Machine-learning estimates, not calculations

Task: estimate the estimated HSE06 result for the C-Li pair (C_i–Li_i) in 4H-SiC (P63mc) (remark: shallow levels aren't counted).
Answer: double donor level (+/2+) above E_v 0.75 eV

Q: What does estimated HSE06 give for Se on P's site next to interstitial Li in zinc-blende GaP (F-43m)?
A: The complex binding energy for Se_P (q = +1) + Li_i (q = +1) + 2 e⁻ ⇌ (Se_P–Li_i) (q = 0) (isolated defects minus complex) is -0.15 eV.

Task: estimate the ML-predicted HSE06 result for the Al-O pair (Al_B–O_i) in h-BN (P63/mmc).
Answer: complex binding energy for neutral defects (isolated defects minus complex) 0.91 eV

Q: What does ML-estimated HSE06 give for the Ag-Na pair (Ag_Si–Na_i) in Si?
A: The complex binding energy for Ag_Si (q = -2) + Na_i (q = +1) + e⁻ ⇌ (Ag_Si–Na_i) (q = -2) (isolated defects minus complex) is 1.14 eV.